crystal & symmetry & case & functional & remark & result \\
\hline
Ag$_{2}$BaPPd$_{2}$ & P3m1 & - & ML-r2SCAN & - & shear modulus μ 24 GPa \\
monolayer GaTe on Bi(0001) & - & - & ML-r2SCAN+rVV10 & - & unrelaxed separation energy per unit area 0.2 J m⁻² \\
Hf$_{2}$MgN$_{4}$Sc (31$\bar{1}$) & C2/m & - & ML-r2SCAN & - & γ$_{surf}$ 1.5 J m⁻² \\
EuVO4 & I41/amd & O vacancy & ML-DD-RSH-CAM & further charges may be stable & trap level E$_{t}$ − E$_{v}$ (+/0) 4.0 eV \\
AgAu$_{7}$Sr$_{2}$ & P$\bar{4}$m2 & - & ML-r2SCAN & - & predicted band gap E$_{g}$ 0.0 eV \\
CaFMgNbO$_{4}$ & C2/c & - & ML-r2SCAN & - & ε$_{s}$ 14 \\
monolayer GaS on CuZn(110) & - & - & ML-r2SCAN+rVV10 with HSE06 band edges & this method failed a lab check & electron injection barrier 0.9 eV \\
Gd$_{25}$Mo$_{3}$O$_{48}$ & R$\bar{3}$ & - & ML-SCAN & - & predicted band gap E$_{g}$ 0.0 eV \\
CuHfRhZn & I$\bar{4}$m2 & - & ML-r2SCAN & - & predicted band gap E$_{g}$ 0.0 eV \\
LuHgRh & R-3m & (0001) surface & ML-r2SCAN & - & E$_{vac}$ − E$_{F}$ 4.3 eV \\
amorphous Si$_{0.4}$Bi$_{0.4}$Sb$_{0.2}$ & - & - & ML-r2SCAN+rVV10 & a learned potential made the glass & tensile modulus 40 GPa \\
Br$_{2}$GdO$_{2}$Y & P4mm & - & ML-r2SCAN+rVV10 & - & predicted band gap E$_{g}$ 4.3 eV \\
Hf$_{3}$N$_{6}$Y$_{2}$ & C2/m & - & ML-r2SCAN & - & formation enthalpy -1.9 eV atom⁻¹ \\
Pb2ZnHf2O7 & C2/c & - & ML-r2SCAN & - & predicted band gap E$_{g}$ 3.1 eV \\
yttrium sesquioxide (Y$_{2}$O$_{3}$) & P2$_{1}$/c & (010) surface plane, from the bulk band edges & ML-r2SCAN & - & VBM depth below vacuum 5.1 eV \\
Cs6AlAs3 & P21/m & - & ML-r2SCAN & - & shear modulus μ 7 GPa \\
Bi$_{2}$O$_{18}$Pt$_{4}$W$_{3}$ & Pca2$_{1}$ & - & ML-r2SCAN & - & formation enthalpy -1.5 eV atom⁻¹ \\
amorphous Ta$_{0.54}$Hf$_{0.36}$B$_{0.1}$O$_{x}$N$_{y}$ (N/(N+O) = 0.33) & - & - & ML-r2SCAN with HSE06's shift & a learned potential made the glass; this method failed a lab check & predicted Tauc band gap 3.4 eV \\
S$_{2}$Sn$_{3}$Te$_{6}$ & R$\bar{3}$m & - & ML-r2SCAN+rVV10 & - & formation enthalpy -0.2 eV atom⁻¹ \\
S$_{5}$Sc$_{5}$Si & C2/m & - & ML-r2SCAN & - & room-temperature resistivity 26 uOhm cm \\
Tl2PbSb2S6 & P-3 & - & ML-HSE06 with spin-orbit coupling where it matters & - & CBM effective mass 0.4 m₀ \\
SrCPtO4 & P212121 & - & ML-r2SCAN & - & bulk modulus K 69 GPa \\
CoCu$_{4}$O$_{12}$Ta$_{3}$ & R3 & - & ML-r2SCAN+U & - & CBM effective mass 3 m₀ \\
Li$_{6}$O$_{4}$ (101) & C2/m & from the bulk band edges & ML-r2SCAN & - & VBM depth below vacuum 3.9 eV \\